Surrogate-model predictions for possibly hypothetical materials

| compound | space group | case | method | remark | result |
|---|---|---|---|---|---|
| Sr2Mn7O16 | P-4b2 | Al on Mn's site, in the growth that favours it most | ML-r²SCAN with HSE06 band edges | further charges may be stable | defect formation energy E^f for a mid-gap Fermi level 1.27 eV |
| amorphous B49Ni45Ge6 oxide | - | - | ML-r²SCAN | a learned potential made the glass | static relative permittivity 7.00 |
| CuPd(110)/magnesium fluoride (100) | - | - | ML-r²SCAN+rVV10 with HSE06 band edges | - | n-type Schottky barrier height 2.96 eV |
| thallium(0001)/Ti-terminated Ti2SC(0001) | - | - | ML-r²SCAN+rVV10 | this method failed a lab check | ideal work of separation 2.44 J m-2 |
| Co3O4Cl | P2/c | - | ML-r²SCAN | - | bulk elastic modulus 101 GPa |
| MgCaSbCl | R-3m | - | ML-HSE06 | - | predicted VBM–CBM gap 1.98 eV |
| AgTlTaB2Cl11 | P2_1/m | - | ML-HSE06 | - | predicted VBM–CBM gap 2.67 eV |
| AlSb | F-43m | - | ML-r²SCANh | without LO-TO splitting | highest phonon wavenumber at q = 0 (without LO–TO splitting) 317 1/cm |